compound	theory	remark	work of separation [J/m²]
Ta(110) on B2O3(01−11) (trigonal boria structure)	ML-r2SCAN+rVV10	this method failed a lab check	0.87